Properties predicted by machine learning for real and hypothetical materials:

LiAl2Mo3O8 [R-3m] by ML-r2SCAN+U shifted to the HSE06 gap => direct absorption coefficient at 589 nm 0 per μm
Ca2MgGeO6 [P21/c] by ML-r2SCAN => amorphous limit of the lattice thermal conductivity 1.9 W/(m·K)
AuRu(PO4)2 [P-1] by ML-r2SCAN shifted to the HSE06 gap => birefringence value (Δn) at λ = 589 nm 1.3
BaVF5 [P212121] by ML-r2SCAN+U => spin wave (SW) bandwidth WSW 4 meV
Zr6Pd5 [Immm] by ML-r2SCAN => product of bulk resistivity and mean free path (ρ0λ) along the optimal axis 12 ×10⁻¹⁶ Ω m²
osmium (0001)–yttrium fluoride (010) interface by ML-r2SCAN+rVV10 => equilibrium interface separation deq 2.3 Å
CoNi4 [R-3m] by ML-r2SCAN => single-crystal elastic constant C12 142 GPa
VMnFeGa [P4/nmm] by ML-r2SCAN => bulk modulus (K) 112 GPa
Ba2Sc8AlIn3Ag [C2/m] by ML-r2SCAN => longitudinal sound velocity 4.2 km/s
ScFeSb [P21/m] by ML-r2SCAN => spin polarization at the Fermi level -23 %
Co0.3B0.38H0.32 glass (density 2.492 g/cm³) by ML-r2SCAN with HSE06's shift (remark: a learned potential made the glass; this method failed a lab check) => index of refraction (n) for 633 nm light 2.9
MgAgRh4In2 [P4/mmm] by ML-r2SCAN => K/μ 2.4
Ba6CrMo5 [Cmmm] by ML-r2SCAN => Re εr at 633 nm wavelength 2
Y3MgAgAu2Si2 [P42/m] by ML-r2SCAN => ħω_p,min 2.5 eV
Ag2CuPSe4 [P3] by ML-r2SCAN => maximum longitudinal piezoelectric coefficient e33* 0.4 C m⁻²
Y2Cu4InGe3 [Immm] by ML-r2SCAN => single-crystal elastic constant C11 176 GPa
Ba3(BO3)P [P63/mmc], Zn on B's site by ML-HSE06 (remark: further charges may be stable) => (0/-1) charge transition level below the CBM 2.1 eV
Sc2AgAu2 [P4/mbm] by ML-r2SCAN => RMS Fermi velocity 4.2 ×10⁵ m/s
gadolinium orthotantalate [I41/amd] by ML-DD-r2SCANH with spin-orbit coupling => offset of the lowest direct gap above the band gap computed with DD-r²SCANH 0.05 eV
Sr6Hf4Zr8S9O18F6 [Cm] by ML-r2SCAN => polaron mass for holes 4 m₀
Sb2MgO6 [P21/m] by ML-r2SCAN => single-crystal elastic constant C33 334 GPa
La3ScC2N6 [P-3m1] by ML-r2SCAN => estimated Eg^dir 1.5 eV
Cs2PtO2 [Immm], temp. 300 K by ML-r2SCAN+rVV10 => median mean free path of heat-carrying phonons 14 nm
NaLa2SbO6 [R-3] by ML-r2SCAN shifted to the HSE06 gap => ideal solar cell efficiency η (thickness L = 0.5 μm, direct absorption) 0 %